# Surrogate-model predictions for possibly hypothetical materials (not calculations)

Q: What does ML-r²SCAN with HSE06's shift give for amorphous Ge17Si21Se62 (remark: a learned potential made the glass; this method failed a lab check)?
A: The predicted optical band gap (Tauc) is 1.87 eV.

Q: What does ML-r²SCAN+rVV10 with HSE06 band edges give for the Fm-3m CaF₂(110)/Fm-3m KI(100) interface?
A: The ΔEv (CaF₂ relative to KI) is -3.66 eV.

Task: estimate the ML-r²SCAN+U result for MgV4Se10 (space group Pm).
Answer: predicted band gap 0.00 eV

Q: What does ML-r2SCAN meta-GGA give for the (101) surface of Mn2Rh (space group I4/mmm)?
A: The electron work function is 3.85 eV.

Q: What does ML-r²SCAN+rVV10 give for the (010) face of Cu₂GaS₃ (space group Cc, #9)?
A: The electron work function is 5.75 eV.

Task: estimate the ML-r²SCAN+rVV10 result for HgSb₂ (space group P2₁/c, #14).
Answer: hole eff. mass 0.253 m_0

Task: estimate the ML-r²SCAN with hybrid band edges result for amorphous Sc0.6Ta0.4O1.9 on monolayer MoSe2 (remark: a learned potential made the glass; this method failed a lab check).
Answer: conduction band offset (CBO, Sc₀.₆Ta₀.₄O₁.₉ relative to MoSe₂) 1.53 eV

Q: What does ML-r²SCAN+rVV10 with HSE06 band edges give for I4/mmm In(101) on I-42d AgGaSe2(103) (remark: this method failed a lab check)?
A: The n-type Schottky barrier height is 0.40 eV.

Task: estimate the ML-r2SCAN meta-GGA result for a neutral lanthanum vacancy in La₂Zn₃Si₅ (space group Ibam, #72) (La-rich).
Answer: defect formation enthalpy ΔHf 3.49 eV

Task: estimate the ML-r²SCAN+rVV10 with HSE06 band edges result for the P2/c InNbO₄(010)/Pbca HfO₂(010) interface.
Answer: ΔEv (InNbO₄ relative to HfO₂) -0.28 eV

Task: estimate the ML-r2SCAN meta-GGA result for Li₂₂BeCl₂₄ (space group P-42m, #111).
Answer: modulus of rigidity 9.6 GPa

Task: estimate the ML-r²SCAN+U and HSE06 result for Ti₂Mn₂P₄WO₂₀ (space group C2/m, #12).
Answer: total (electronic + ionic) dielectric constant 14.6